ML estimates.

ML-r2SCAN+rVV10 gives the niobium (110)–monolayer gallium(II) sulfide interface an unrelaxed interfacial cleavage energy of 4.65 J/m^2.
ML-r2SCAN+rVV10 predicts that Pm-3m FeNi3(110) on P-3m1 La2O3(0001) (remark: this method failed a lab check) has an interfacial work of separation of 1.76 J/m^2.
ML-r2SCAN+rVV10 predicts that orthorhombic cadmium beryllium telluride (Cd4BeTe5) (No. 44) (remark: without LO-TO splitting) has a highest Γ-point phonon frequency of 444 cm⁻¹.
ML-r2SCAN predicts that the (001) tetragonal La3O2Zn2 surface (No. 139) has a work function φ of 2.43 eV.
ML-QSGW gives monoclinic Cs3PO3S (No. 11) an estimated energy band gap of 7.31 eV.
ML-r2SCAN predicts that amorphous SiO2/HfO2 with an oxide layer of 50% Mg and 50% Be (remark: a learned potential made the glass; this method failed a lab check; the HfO2 is largely crystalline) has a V_th shift of -0.152 V.
ML-r2SCAN+rVV10 predicts that Ag(001) on GaPO4(01−12) (berlinite structure) (remark: this method failed a lab check) has an interfacial work of separation of 0.72 J/m^2.
ML-r2SCAN+rVV10 predicts that bilayer AcAgP2Se6 (remark: this method failed a lab check) has a work of adhesion of 0.264 J/m^2.
ML-r2SCAN+rVV10 predicts that the lead (110)–monolayer WSi2N4 interface has an unrelaxed interfacial cleavage energy of 0.29 J/m^2.
ML-r2SCAN+rVV10 gives orthorhombic rubidium tantalum niobium oxide (RbTaNb2O8) (No. 63) an electron effective mass of 1.00 m₀.
ML-r2SCAN+rVV10 and HSE06 gives triclinic NiSnN2H12O6 (No. 2) a high-frequency relative permittivity of 2.64.
ML-r2SCAN+rVV10 gives amorphous tantalum phosphorus aluminum oxide (P/(Ta+P+Al) = 0.28, Al/(Ta+P+Al) = 0.1) (remark: a learned potential made the glass) an E of 76 GPa.
ML-r2SCAN+rVV10 predicts that amorphous Zr41N31Ca28 oxide (remark: a learned potential made the glass) has a ρ of 4.34 g/cc.
an ML model of the study of adsorption in HSE06+D4 (starting from r2SCAN+rVV10's structures) predicts that a (001) slab of orthorhombic strontium magnesium oxide (SrMgO2) (No. 62) has an E_ads(S) from HSE06+D4 of -0.03 eV.
ML-r2SCAN predicts that tetragonal intermetallic YGa3Fe9Rh6 (No. 115) has a bulk modulus B of 171 GPa.
ML-r2SCAN+rVV10 gives monoclinic lead indium protactinium chloride (PbIn2PaCl8) (No. 10) a formation energy of -1.56 eV/atom.